Surrogate-model predictions for materials that may not exist (not first-principles results):

[an ML model of the study of a defect (r²SCAN, against HSE06's band edges)] Rb₄SrSnCO₇ (P6₃/mmc, No. 194), Cdᵢ defect (remark: further charges may be stable): defect's formation energy in mid-gap, under the growth that favours it = 2.4 eV